Approximate values from a learned model:

compound, symmetry, case, functional, remark, result
ZnF4, Pmna, -, ML-r2SCAN+U+rVV10, -, G-modulus 16.5 GPa
MnPt5Zn2, "I4/mmm, tetragonal", -, ML-DFT-r2SCAN, -, plasma energy ħω_p 4.23 eV
film of Sb2Se3 (100) (Pnma) on MoSe2 (0001) (P6_3/mmc), -, -, ML-r2SCAN+rVV10 with HSE06 band edges, -, valence band offset Ev(Sb2Se3) − Ev(MoSe2) -0.15 eV
(31-2) O6PtRb2Tl2 surface, "C2/m, monoclinic", -, ML-r2SCAN+rVV10, -, ionization potential (IP) 4.40 eV
a-ZrO2/crystalline Zr3WC4 interface, -, -, ML-DFT-r2SCAN, a learned potential made the glass, work of separation W_sep without relaxation 2.01 J/m²
amorphous Hf0.23Si0.54N0.15H0.08 (density 2.580 g/cm³), -, -, ML-r2SCAN+rVV10, a learned potential made the glass, formation energy -0.40 eV atom⁻¹
(221) Ge2Pd4Y surface, "P4_2/mnm, tetragonal", -, ML-DFT-r2SCAN, -, surface energy σ 1.37 J/m²
Ta2Se/GeSe monolayer junction, -, -, ML-r2SCAN+rVV10 with HSE06 band edges, this method failed a lab check, n-type barrier height 0.68 eV
AuCaMg, "Pnma, orthorhombic", -, ML-DFT-r2SCAN, without LO-TO splitting, highest phonon wavenumber at q = 0 (without LO–TO splitting) 244 cm^-1
RhTe2/WS2 monolayer junction, -, -, ML-r2SCAN+rVV10 with HSE06 band edges, this method failed a lab check, n-type barrier height 1.12 eV
O7P2Th, "P-43m, cubic", -, ML-r2SCANh, -, static relative permittivity 6.33
"a-HfO2/crystalline PtC interface, interfacial oxygen 2 nm⁻²", -, -, ML-DFT-r2SCAN, a learned potential made the glass; this method failed a lab check, WF_eff 4.93 eV
AgAuO4Y2, "P-6m2, hexagonal", -, ML-DFT-r2SCAN, -, electronic contribution to the dielectric constant from r2SCAN 4.78
LiIn2Ga4, Fmmm, (102) surface, ML-RPBE, -, "OH adsorption energy using the revised PBE functional of Hammer, Hansen and Nørskov -0.56 eV"
P-3m1 HfS2(0001) on Fd-3m La2Zr2O7(110), -, -, ML-r2SCAN+rVV10, this method failed a lab check, work of separation 0.31 J/m²
Ba4Sb2O, I4mm, -, ML-G0W0 with spin-orbit coupling, -, predicted E_gap 1.35 eV